Output of a DFT surrogate for known or invented materials

Crystal, Space group, Case, Functional, Result
K₂Ge₆O₁₃, C2/m, "(112)-oriented surface, from the bulk band edges", ML-HSE06, ionization energy 8.47 eV
Li₂AgP₄O₁₂, P1̄, -, ML-r2SCAN, electronic permittivity by r2SCAN 2.81